Estimates for ideal, clean interfaces

estimated r2SCAN+rVV10 run on hexagonal PtSn(101̄0) grown on tetragonal BaMoO₄(001) (remark: this method failed a lab check: work of separation) finished: separation work = 0.5 J m⁻²
estimated r2SCAN+rVV10 run on Pm-3m TiRu(110) on Pnnm RuSb2(110) (remark: this method failed a lab check: work of separation) finished: separation work = 2.9 J m⁻²
estimated r2SCAN+rVV10 run on cementite-type Cr₃C(010) grown on rhombohedral Ni₃C(011̄2) finished: separation work = 6.4 J m⁻²
estimated r2SCAN+rVV10 run on L12 ThRh₃(110) grown on body-centered tetragonal In(001) finished: separation work = 3.5 J m⁻²
estimated r2SCAN+rVV10 run on fergusonite GdNbO₄(110) grown on tetragonal Ba₂TiSi₂O₈(110) finished: separation work = 1.9 J m⁻²
estimated r2SCAN+rVV10 run on tetragonal Ta₅Si₃(110) grown on cubic Ar(110) (remark: this method failed a lab check: work of separation) finished: separation work = 0.2 J m⁻²
estimated r2SCAN+rVV10 run on Fm-3m RbCl(100) on P41212 TeO2(100) finished: separation work = 0.3 J m⁻²
estimated r2SCAN+rVV10 run on hexagonal NbN(101̄0) grown on cubic ZnGa₂O₄(100) (remark: this method failed a lab check: work of separation) finished: separation work = 1.5 J m⁻²
estimated r2SCAN+rVV10 run on orthorhombic YGe₃(001) grown on trigonal CaI₂(0001) (remark: this method failed a lab check: work of separation) finished: separation work = 0.3 J m⁻²
estimated r2SCAN+rVV10 run on cubic NbC(100) grown on cubic CdF₂(110) (remark: this method failed a lab check: work of separation) finished: separation work = 1.3 J m⁻²
estimated r2SCAN+rVV10 run on rock-salt HgPo(100) grown on L12 VRh₃(111) finished: separation work = 2.5 J m⁻²
estimated r2SCAN+rVV10 run on hexagonal Sr(101̄0) grown on hexagonal Hf(0001) finished: separation work = 1.7 J m⁻²
estimated r2SCAN+rVV10 run on trigonal TiSe₂(0001) grown on trigonal BiPO₄(0001) (remark: this method failed a lab check: work of separation) finished: separation work = 0.3 J m⁻²
estimated r2SCAN+rVV10 run on tetragonal Cu₂ZnGeS₄(001) grown on tetragonal Ba₂OTe(001) finished: separation work = 1 J m⁻²
estimated r2SCAN+rVV10 run on Pm-3m YbPd(110) on I41md NbAs(001) finished: separation work = 2.8 J m⁻²
estimated r2SCAN+rVV10 run on C40 NbGe₂(101̄0) grown on orthorhombic LaRh(010) finished: separation work = 2.6 J m⁻²